Machine-learning estimates for materials that may not exist:

We ran ML-HSE06 + SOC on a Si₁₋ₓGeₓ (x = 0.875)/P heterostructure, pseudomorphic on Si₀.₇₅Ge₀.₂₅(001) (remark: this method failed a lab check) and found that its Ec(P) - Ec(Si₀.₁₂₅Ge₀.₈₇₅) is -0.4 eV.
We ran ML-r2SCAN+rVV10 on amorphous Ba-Al-Si-O (cation ratio Ba:Al:Si = 54:32:14) (remark: a learned potential made the glass) and found that its modulus of elasticity in tension is 55 GPa.
We ran ML-r2SCAN+rVV10 on bilayer Cd2In2S5 (remark: this method failed a lab check) and found that its separation work is 0.46 J/m².
When SiF₅ (#15) is calculated with ML-r2SCAN+rVV10, the hole effective mass is 16 m_e.
We ran ML-HSE06 hybrid DFT on the (111) surface of CsAsS2 (C2/m) (from the bulk band edges) and found that its valence band maximum below the vacuum level is 5.0 eV.
We ran ML-r2SCAN+rVV10 on amorphous As33Ge14Se53 (remark: a learned potential made the glass) and found that its modulus of elasticity in tension is 17 GPa.
When YScSe6 (Pc) is calculated with ML-r2SCAN+rVV10, the isotope-pure κph at T = 300 K, averaged over directions (BTE, r2SCAN) is 1.4 W m-1 K-1.
When Sr₅V₄C₁₀N₆O₁₀ (#161) is calculated with ML-r2SCAN meta-GGA (remark: without LO-TO splitting), the highest phonon wavenumber at q = 0 (without LO–TO splitting) is 1859 1/cm.